Approximate values from a learned model for possibly hypothetical materials.

Bi2Ca2O7 (#62) by ML-DFT-r2SCAN → total (electronic + ionic) dielectric constant 19.7
double perovskite TaDyBa2O6 (#87) by ML-DFT-r2SCAN → total (electronic + ionic) dielectric constant 36.6
Al2Si2Ag5BiO11 (#12) by ML-DFT-r2SCAN → total (electronic + ionic) dielectric constant 13.0
Hg9O2F14 (#147) by ML-r2SCAN and r2SCAN+rVV10 → total (electronic + ionic) dielectric constant 11.9
CsHf2O3N (Imm2) by ML-DFT-r2SCAN → total (electronic + ionic) dielectric constant 15.5
Sc2GeS5 (#2) by ML-r2SCAN and r2SCAN+rVV10 → total (electronic + ionic) dielectric constant 13.0
La3AsS6 (#36) by ML-r2SCAN and PBEsol+U → total (electronic + ionic) dielectric constant 14.9
CdBeSe2 (#160) by ML-r2SCAN and r2SCAN+rVV10 → total (electronic + ionic) dielectric constant 9.1
CuMgYP2 (#156) by ML-DFT-r2SCAN → total (electronic + ionic) dielectric constant 21.6
GaBiTe3 (#11) by ML-r2SCAN+rVV10 → total (electronic + ionic) dielectric constant 24.1
U2MgCa3N6 (#12) by ML-DFT-r2SCAN → total (electronic + ionic) dielectric constant 24.3
Cu2Cr2ScLaS8 (#1) by ML-r2SCAN and PBEsol+U → total (electronic + ionic) dielectric constant 21.0
SnAlSbO6 (#163) by ML-r2SCAN+D4 → total (electronic + ionic) dielectric constant 11.1
Ga4TiO8 (C2/m) by ML-PBE0 → total (electronic + ionic) dielectric constant 27.3
AcRb2F5 (#63) by ML-DFT-r2SCAN → total (electronic + ionic) dielectric constant 6.9
Ba3GaSi2PtO10 (#1) by ML-r2SCANh → total (electronic + ionic) dielectric constant 9.7
GdCl2 (Pnnm) by ML-r2SCAN+U and HSE06 → total (electronic + ionic) dielectric constant 8.5
Mg2Sb2O7 (#15) by ML-DFT-r2SCAN → total (electronic + ionic) dielectric constant 9.0
FeAcF5 (#15) by ML-r2SCAN+U and HSE06 → total (electronic + ionic) dielectric constant 8.4
Tl2PO3 (#61) by ML-DFT-r2SCAN → total (electronic + ionic) dielectric constant 14.8
Zr3As4I4N2O18F2 (P312) by ML-r2SCAN and r2SCAN+rVV10 → total (electronic + ionic) dielectric constant 8.9
Mn3ScO6 (#182) by ML-r2SCANh → total (electronic + ionic) dielectric constant 17.0
Cd2Si2AsP3 (#5) by ML-r2SCANh → total (electronic + ionic) dielectric constant 11.6
ZrO5Se (#9) by ML-DFT-r2SCAN → total (electronic + ionic) dielectric constant 10.6
SnSr2S5 (#18) by ML-DFT-r2SCAN → total (electronic + ionic) dielectric constant 12.6
Zn4Se3Cl2 (#4) by ML-r2SCAN+rVV10 → total (electronic + ionic) dielectric constant 8.0
Ga7AlAs8 (F-43m) by ML-r2SCAN+rVV10 → total (electronic + ionic) dielectric constant 13.0
LiYS2 (P-1) by ML-DFT-r2SCAN → total (electronic + ionic) dielectric constant 18.0
GaFeAg2O4 (#164) by ML-DFT-r2SCAN → total (electronic + ionic) dielectric constant 12.6
SnMgO3 (#62) by ML-r2SCANh → total (electronic + ionic) dielectric constant 18.6
BiLiSe2 (#164) by ML-r2SCAN+rVV10, with HSE06's ε∞ → total (electronic + ionic) dielectric constant 62.8
CdMgSe2 (#8) by ML-DFT-r2SCAN → total (electronic + ionic) dielectric constant 8.1